Ca2 Li2 O7 Si2 (space group P-4) by ML-r2SCAN shifted to the HSE06 gap → direct absorption onset at α = 10 μm⁻¹ 7.94 eV